A fitted model's guesses (not calculations):

Crystal, Symmetry, Theory, Result
Ti(SeO4)2, "R3m, #160", ML-DFT (r2SCAN), highest phonon frequency ω_max 1057 cm^-1
V2CuLu, "Immm, #71", ML-DFT (r2SCAN), volumetric mass density 8.69 g/cm³